Learned estimates of DFT results for real and hypothetical materials

When HfO2(011) [Pbca] on an InVO4(011) substrate is calculated with ML-r²SCAN+rVV10 (remark: this method failed a lab check), the work of separation is 1.6 J/m^2.

We ran ML-r2SCAN meta-GGA on a dilute solid solution of gold in bct indium and found that its solution energy relative to the elemental solute is 0.0 eV.

We ran ML-r²SCAN+rVV10 on ordered MoGa0.25Al0.75Se2ISc (space group #156) and found that its bulk modulus K is 37 GPa.

When the junction between InAlAs (In content 62.5%) and In0.875Ga0.125As0.75Sb0.25, (001) orientation, at the in-plane lattice constant of InAs is calculated with ML-HSE06 + SOC (remark: this method failed a lab check), the CBO (In0.875Ga0.125As0.75Sb0.25 − In0.625Al0.375As) is -0.4 eV.